Approximate values from a learned model for known or invented materials.

When PdSi (011)/HfS2 (0001) is calculated with ML-r²SCAN+rVV10 with HSE06 band edges (remark: this method failed a lab check), the n-type Schottky barrier is 0.24 eV. We ran ML-r²SCAN with HSE06's shift on amorphous Fe82B18 oxynitride with 25% N (remark: a learned potential made the glass; this method failed a lab check) and found that its predicted optical gap E_opt from Tauc extrapolation is 3.37 eV. When largely disordered AlCd on amorphous ZrO2 is calculated with ML-r²SCAN (remark: a learned potential made the glass), the work of separation with slabs frozen at the interface geometry is 1.89 J m⁻². When P42/mnm MgF2(100) on Fd-3m MgAl2O4(111) is calculated with ML-r²SCAN+rVV10 (remark: this method failed a lab check), the interfacial work of separation is 1.48 J m⁻². We ran ML-r²SCAN+rVV10 on HfP10H26C10O24 [P2221] and found that its shear modulus μ is 12.3 GPa. When PdCu3 on CdTe(001) is calculated with ML-r²SCAN, the interface energy is 0.77 J m⁻². We ran ML-r²SCAN on a-Si0.87Al0.13O1.222N0.475 (remark: a learned potential made the glass) and found that its predicted bandgap with tail states is 3.94 eV. When amorphous 37.9Al2O3·31.7SiO2·30.3MgO is calculated with ML-r²SCAN+rVV10 (remark: a learned potential made the glass), the mass density (ρ) is 2.91 g cm⁻³. We ran ML-r²SCAN on the Fe-Cu-Sn-Au compound Fe7Cu2Sn6Au [P2/m] and found that its shear modulus μ is 52 GPa. We ran ML-r²SCAN+rVV10 on amorphous 63.5SiO2·32.3ZrO2·4.2P2O5 (remark: a learned potential made the glass) and found that its Young modulus is 70 GPa. We ran ML-r²SCAN on the (10-2) facet of Ti2BC [P21/m] and found that its specific surface energy is 2.56 J m⁻². We ran ML-r²SCAN on a dilute Nb solute in Mg [Im-3m] and found that its solution energy referenced to the solute's elemental chemical potential is 1.25 eV. We ran ML-r²SCAN on titanium zinc gallium silicide (Ti3Zn4GaSi) [C2/m] and found that its ωp is 2.88 eV. We ran ML-r²SCAN on a learned potential's paths on Y vacancy diffusion in Y-Pd-Bi compound Y8Pd5Bi [I-4] (path: the easiest) and found that its migration energy barrier is 0.66 eV. We ran ML-r²SCAN+rVV10 with HSE06 band edges on a Fe_Zn center in calcium zinc antimonide (CaZn2Sb2) [P-3m1] (growth conditions most conducive to defect formation) (remark: further charges may be stable) and found that its defect formation enthalpy with the Fermi energy at midgap is 0.59 eV. When a film of Zn2SnO4 (001) [spinel (100)] on Bi4Si3O12 (110) is calculated with ML-r²SCAN+rVV10 (remark: this method failed a lab check), the interfacial work of separation is 1.16 J m⁻².